Values estimated by a neural network (not calculations):

crystal & functional & remark & E_c − E_F at the interface [eV] \\
\hline
interface between Pt3Zn and InAlAs2(001) & ML-r2SCAN with HSE06 band edges & this method failed a lab check & 0.6 \\
Pt3Ga on InGaP2(001) & ML-r2SCAN with HSE06 band edges & this method failed a lab check & 0.9 \\
interface between TaRu and diamond(001) & ML-r2SCAN with HSE06 band edges & this method failed a lab check & 4.2 \\
interface between NiAs and AlN(0001) & ML-r2SCAN with HSE06 band edges & this method failed a lab check & 2.2 \\
HfZn2 on ZnO(10-10) & ML-r2SCAN with HSE06 band edges & this method failed a lab check & -0.4 \\
interface between NbCr2 and Ge(110) & ML-r2SCAN with HSE06 band edges & this method failed a lab check & 0.5 \\
interface between Ta2C and CdSe(0001) & ML-r2SCAN with HSE06 band edges & this method failed a lab check & -0.6 \\
interface between NiAl and Si(110), with Al segregated at the interface & ML-r2SCAN with HSE06 band edges & this method failed a lab check & 0.5 \\
HfZn2 on 4H-SiC(000-1) & ML-r2SCAN with HSE06 band edges & this method failed a lab check & 1.5 \\
Au5Sn on 6H-SiC(0001) & ML-r2SCAN with HSE06 band edges & this method failed a lab check & 1.3 \\
interface between Ca5Au3 and Si(110) & ML-r2SCAN with HSE06 band edges & this method failed a lab check & 0.5 \\
interface between LaOs2 and InAlP2(001) & ML-r2SCAN with HSE06 band edges & this method failed a lab check & 0.8 \\